These calculated values have been blurred a little, so none is exact

approximate HSE06 gives the C–S complex (C<sub>Ga</sub>–S<sub>N</sub>) in wurtzite gallium mononitride (remark: the host may rearrange around C_Ga–S_N(0)) a pairing energy (positive means attraction) for neutral defects of 1.31 eV. approximate HSE06 predicts that the Ga–P complex (Ga<sub>Si</sub>–P<sub>C</sub>) in 4H-carborundum has a pairing energy (positive means attraction) for Fermi level at the conduction band minimum of 0.9 eV. approximate HSE06 gives the Si–vacancy complex (Si<sub>Zr</sub>–V<sub>Zr</sub>) in monoclinic zirconium(IV) oxide (remark: Si_Zr–v_Zr(-4) may not be converged; v_Zr can rearrange into a lower defect) a pairing energy (positive means attraction) for (Si<sub>Zr</sub>-V<sub>Zr</sub>)<sup>4-</sup> formed from Si<sub>Zr</sub><sup>0</sup> + V<sub>Zr</sub><sup>4-</sup> of 1.65 eV. approximate HSE06 predicts that the Ge–Zn complex (Ge<sub>Si</sub>–Zn<sub>Si</sub>) in c-elemental silicon has a pairing energy (positive means attraction) for neutral defects of -0.17 eV. approximate HSE06 predicts that Mg on Hf's site next to Y on Hf's site in HfZrO4 (Pc) (an ordered alloy) (remark: Mg_Hf–Y_Hf(-3) can rearrange into a lower defect; Mg_Hf–Y_Hf can rearrange into a lower defect) has a pairing energy (positive means attraction) for Fermi level at the conduction band minimum of -0.05 eV. approximate HSE06 predicts that the B–H complex (B<sub>Al</sub>–H<sub>i</sub>) in wurtzite aluminium nitride has a pairing energy (positive means attraction) for (B<sub>Al</sub>-H<sub>i</sub>)<sup>1+</sup> formed from B<sub>Al</sub><sup>0</sup> + H<sub>i</sub><sup>1+</sup> of 1.77 eV. approximate HSE06 gives the Hf–N complex (Hf<sub>La</sub>–N<sub>O</sub>) in hexagonal lanthanum sesquioxide (P-3m1) (remark: a level of Hf_La(0) may be missing) a pairing energy (positive means attraction) for neutral defects of 2.85 eV. approximate HSE06 predicts that Ca on Al's site next to a vacancy of O in α-Al2O3 (R-3c) has a pairing energy (positive means attraction) for Fermi level in the middle of the gap of 1.83 eV. approximate HSE06 predicts that Ag on Zn's site next to In on Zn's site in wurtzite ZnO (P63mc) has a pairing energy (positive means attraction) for (Ag<sub>Zn</sub>-In<sub>Zn</sub>)<sup>0</sup> formed from Ag<sub>Zn</sub><sup>1-</sup> + In<sub>Zn</sub><sup>1+</sup> of 0.4 eV. approximate HSE06 predicts that B on Be's site next to B on Be's site in wurtzite BeO (P63mc) has a pairing energy (positive means attraction) for Fermi level at the valence band maximum of -0.81 eV. approximate HSE06 predicts that the Ge–O complex (Ge<sub>Ga</sub>–O<sub>i</sub>) in β-gallium sesquioxide (C2/m) has a pairing energy (positive means attraction) for (Ge<sub>Ga</sub>-O<sub>i</sub>)<sup>1+</sup> formed from Ge<sub>Ga</sub><sup>1+</sup> + O<sub>i</sub><sup>0</sup> of -0.06 eV. approximate HSE06 predicts that the Nb–vacancy complex (Nb<sub>Ti</sub>–V<sub>O</sub>) in antiferrodistortive strontium titanium trioxide (remark: sensitive to the host's soft mode; the perfect host can distort, which the reference lacks) has a pairing energy (positive means attraction) for neutral defects of -0.85 eV. approximate HSE06 predicts that C on As's site next to interstitial Li in zinc-blende GaAs (F-43m) has a pairing energy (positive means attraction) for (C<sub>As</sub>-Li<sub>i</sub>)<sup>0</sup> formed from C<sub>As</sub><sup>1-</sup> + Li<sub>i</sub><sup>1+</sup> of -0.12 eV. approximate HSE06 gives the Ga–W complex (Ga<sub>In</sub>–W<sub>In</sub>) in bixbyite diindium trioxide (Ia-3) a pairing energy (positive means attraction) for (Ga<sub>In</sub>-W<sub>In</sub>)<sup>3+</sup> formed from Ga<sub>In</sub><sup>0</sup> + W<sub>In</sub><sup>3+</sup> of 0.05 eV. approximate HSE06 predicts that Ti on Hf's site next to interstitial H in HfO2 (Pca21) has a pairing energy (positive means attraction) for (Ti<sub>Hf</sub>-H<sub>i</sub>)<sup>2-</sup> formed from Ti<sub>Hf</sub><sup>1-</sup> + H<sub>i</sub><sup>1-</sup> of 0.11 eV. approximate HSE06 gives the F–vacancy complex (F<sub>O</sub>–V<sub>O</sub>) in anatase titanium(IV) oxide a pairing energy (positive means attraction) for Fermi level at the conduction band minimum of -0.29 eV. approximate HSE06 predicts that the N–vacancy complex (N<sub>O</sub>–V<sub>O</sub>) in periclase (magnesium monoxide) has a pairing energy (positive means attraction) for (N<sub>O</sub>-V<sub>O</sub>)<sup>1-</sup> formed from N<sub>O</sub><sup>1-</sup> + V<sub>O</sub><sup>0</sup> of 0.2 eV. approximate HSE06 gives Zn on In's site next to a vacancy of In in zinc-blende InP (F-43m) (remark: Zn_In–v_In can rearrange into a lower defect; v_In can rearrange into a lower defect) a pairing energy (positive means attraction) for (Zn<sub>In</sub>-V<sub>In</sub>)<sup>3-</sup> formed from Zn<sub>In</sub><sup>1-</sup> + V<sub>In</sub><sup>2-</sup> of -0.43 eV. approximate HSE06 gives Ca on Y's site next to N on O's site in cubic Y2O3 (Ia-3) a pairing energy (positive means attraction) for (Ca<sub>Y</sub>-N<sub>O</sub>)<sup>2-</sup> formed from Ca<sub>Y</sub><sup>1-</sup> + N<sub>O</sub><sup>1-</sup> of -1.04 eV. approximate HSE06 gives the B–P complex (B<sub>Si</sub>–P<sub>Si</sub>) in sinoite (disilicon dinitride oxide) a pairing energy (positive means attraction) for (B<sub>Si</sub>-P<sub>Si</sub>)<sup>0</sup> formed from B<sub>Si</sub><sup>1-</sup> + P<sub>Si</sub><sup>1+</sup> of 1.22 eV. approximate HSE06 predicts that the Hf–Mg complex (Hf<sub>Si</sub>–Mg<sub>Si</sub>) in quartz (silicon(IV) oxide) (P3<sub>2</sub>21) has a pairing energy (positive means attraction) for (Hf<sub>Si</sub>-Mg<sub>Si</sub>)<sup>2-</sup> formed from Hf<sub>Si</sub><sup>0</sup> + Mg<sub>Si</sub><sup>2-</sup> of -0.17 eV. approximate HSE06 gives C on N's site next to Si on B's site in h-BN (P63/mmc) a pairing energy (positive means attraction) for (C<sub>N</sub>-Si<sub>B</sub>)<sup>1+</sup> formed from C<sub>N</sub><sup>0</sup> + Si<sub>B</sub><sup>1+</sup> of 0.41 eV. approximate HSE06 predicts that Re on W's site next to a vacancy of W in 2H-WSe2 (P63/mmc) (remark: the donor level of Re_W is probably too deep) has a pairing energy (positive means attraction) for Fermi level in the middle of the gap of 0.86 eV.